Estimates, from a fitted model

Columns: ML-estimated bulk modulus B [gigapascals]; ML-estimated thermal conductivity [W/(cm K)]
cubic Cu$_{0.15}$Ag$_{0.85}$ [Fm$\bar{3}$m, No. 225] is 110 3.6
Rb2ZnF4 is 43 0.018
P0.2As0.8 is 36 0.047
AgRu2As2 is 140 0.08
AlV2N is 180 0.28
Ti3Zn3SnSe6O23 is 51 0.014
AsNbCr$_{2}$O$_{8}$ is 130 0.041
KCuF4 is 32 0.019
I$_{3}$Rb is 6.3 0.0046
CaF$_{2}$O$_{2}$ is 38 0.018
N6O5 is 6.7 0.029
LuAu2Si2 is 130 0.28
AsGdS$_{4}$ is 43 0.019
Sn$_{2}$Li$_{2}$O$_{3}$ is 35 0.022
Pt$_{0.3}$Pd$_{0.7}$Te$_{2}$ is 64 0.17
Tb$_{3}$Cs$_{9}$Te$_{2}$I$_{26}$ is 11 0.0030